Properties predicted by machine learning for real and hypothetical materials (not calculations):

We ran ML-PBEsol on Al3Co2Mn (P-62m, #189) and found that its ρ(300 K) is 25 μΩ-cm.
When the (121) surface of CaSn2Se5 (Pbam) is calculated with ML-r2SCAN, the specific surface energy is 0.3 J/m2.
We ran ML-r2SCAN+rVV10 with HSE06 band edges on F-43m InSb(111)A on P41212 TeO2(100), fit 2 and found that its VBO (InSb − TeO2) is 2.5 eV.
We ran ML-HSE06 with spin–orbit coupling on Ge0.9375Sn0.0625/Si0.96875Sn0.03125 on Si(001) (remark: this method failed a lab check) and found that its CBO (Si0.96875Sn0.03125 − Ge0.9375Sn0.0625) is -0.4 eV.
When Ba3Ga2Ge2Se5S6 (Cm) is calculated with ML-r2SCAN, the εs is 11.
We ran ML-r2SCAN on the (101) surface of Pt2MnZn (P4/mmm) and found that its E_vac − EF is 4.6 eV.
When the (010) surface of Cs2TeSe2 (Cmc21) (from the bulk band edges) is calculated with ML-HSE06, the ionisation energy is 3.8 eV.
When Hf5Ge3 on InGaAs2 (110) is calculated with ML-r2SCAN with HSE06 band edges (remark: this method failed a lab check), the barrier height ΦBn is -0.1 eV.
When an In5RhYb(001) slab (P4/mmm, #123) is calculated with ML-PBEsol, the E_vac − EF is 3.9 eV.
We ran ML-G0W0 with spin-orbit coupling on Al4As8Cd2GeSn (P-42m, #111) and found that its predicted E_gap is 1.2 eV.
When Al0.625Ga0.375P/In0.375Al0.625P on a (001) GaP substrate is calculated with ML-HSE06 with spin–orbit coupling (remark: this method failed a lab check), the VBO (Al0.625Ga0.375P − In0.375Al0.625P) is -0.2 eV.
We ran ML-r2SCAN+rVV10 on C8H4CuN4NiS4 (P4_2/mmc, #131) (remark: without LO-TO splitting) and found that its highest Γ-point phonon frequency is 3259 1/cm.